I-42d AgInSe2(101) on Ia-3 La2O3(110) by ML-r²SCAN+rVV10 (remark: this method failed a lab check) -> work of separation 0.81 J/m^2